Q: What does ML-HSE give for MgCdTaN3 (Cc)?
A: The static permittivity is 10.2.

Q: What does ML-r²SCAN give for monoclinic Zn$_2$VIO$_7$ (Pc)?
A: The static permittivity is 13.6.

Q: What does ML-r²SCAN give for orthorhombic RuP$_4$ (C222$_1$)?
A: The static permittivity is 21.1.

Q: What does ML-r2SCAN and r2SCAN+rVV10 give for triclinic Rb$_2$AgAuS$_2$ (P-1)?
A: The static permittivity is 7.2.

Task: estimate the ML-r2SCAN and HSE06 result for LiInS2 (R-3m).
Answer: static permittivity 21.8

Task: estimate the ML-r2SCAN and HSE06 result for NaSr4SiAu2S7 (P1).
Answer: static permittivity 12.4

Task: estimate the ML-HSEsol result for cubic Li$_2$TlSb (Fm-3m).
Answer: static permittivity 65.4

Q: What does ML-r2SCAN+U and HSE06 give for monoclinic ScMgFeSnO$_6$ (Pc)?
A: The static permittivity is 17.7.

Q: What does ML-r2SCAN and r2SCAN+rVV10 give for LaYMgO4 (P21/c)?
A: The static permittivity is 22.7.

Task: estimate the ML-r2SCANh result for Zr3MnGe4O12 (Pm).
Answer: static permittivity 14.4

Task: estimate the ML-HSE06+D3 result for monoclinic Na$_2$ScCrS$_4$ (P2/m).
Answer: static permittivity 12.9

Q: What does ML-r²SCAN give for Cs2LiScBi2 (Cm)?
A: The static permittivity is 12.0.

Q: What does ML-r2SCAN+U, with HSE06's ε∞ give for CoWO3(SeO4) (P-1)?
A: The static permittivity is 10.2.

Task: estimate the ML-HSE result for LiPa3O8 (Pm-3m).
Answer: static permittivity 35.1

Q: What does ML-r2SCAN+rVV10 and HSE06 give for C13H13IO4S (P-1)?
A: The static permittivity is 3.89.

Q: What does ML-r²SCAN give for triclinic (NH$_4$)$_2$In$_2$B$_2$V$_4$O$_{16}$(OH)$_2$ (P-1)?
A: The static permittivity is 8.0.

Task: estimate the ML-r2SCAN and r2SCAN+rVV10 result for RhVO4 (P21/m).
Answer: static permittivity 17.1

Task: estimate the ML-r²SCAN result for orthorhombic EuTa$_2$O$_6$ (Pnma).
Answer: static permittivity 33.8

Q: What does ML-HSEsol give for tetragonal Be$_2$ZnTeAs$_4$P$_4$ (P4$_1$)?
A: The static permittivity is 10.5.

Q: What does ML-r2SCAN+U and HSE06 give for monoclinic Ag$_3$Cr(PO$_4$)$_2$ (C2/m)?
A: The static permittivity is 11.2.

Q: What does ML-r2SCAN+U and HSE06 give for triclinic STaO$_3$F (P-1)?
A: The static permittivity is 10.3.

Task: estimate the ML-r2SCAN and HSE06 result for PuPO$_4$ monazite.
Answer: static permittivity 12.5

Q: What does ML-r²SCAN give for monoclinic CaLa$_2$IrS$_6$ (C2/c)?
A: The static permittivity is 20.4.

Task: estimate the ML-r²SCAN result for monoclinic MgWO$_4$ (P2/c).
Answer: static permittivity 13.2

Q: What does ML-r²SCAN give for cubic Ca$_4$Sb$_6$O$_{19}$ (I23)?
A: The static permittivity is 11.8.

Task: estimate the ML-r2SCAN+U and HSE06 result for monoclinic Ba$_6$Pu$_5$Be$_4$P$_{15}$O$_{50}$ (P2$_1$/m).
Answer: static permittivity 9.7

Task: estimate the ML-r²SCAN result for orthorhombic Ca$_2$Ge.
Answer: static permittivity 24.9

Q: What does ML-PBEsol+U give for monoclinic BaCoF$_4$ (Cc)?
A: The static permittivity is 11.9.

Task: estimate the ML-r2SCANh result for Al7Tl3InAs11 (Cc).
Answer: static permittivity 13.2

Task: estimate the ML-r²SCAN result for Na2O2 (P63/mmc).
Answer: static permittivity 5.96

Task: estimate the ML-r2SCAN+U and HSE06 result for hexagonal BaBe$_4$SnO$_7$ (P6$_3$mc).
Answer: static permittivity 10.6

Q: What does ML-r²SCAN give for monoclinic As$_3$P$_4$RuRh$_3$S$_3$ (Cm)?
A: The static permittivity is 22.4.